Properties predicted by machine learning for materials that may not exist (not first-principles results)

Q: What does ML-r²SCAN+rVV10 give for the V_O⁰ defect in C₁₂H₁₁CdCl₂N₅O₃ in No. 2 (oxygen-rich environment)?
A: The defect formation energy is 2.04 eV.

Q: What does ML-DFT-r2SCAN give for K₂Zn₃H₈ in No. 14?
A: The energy of formation is -0.16 eV per atom.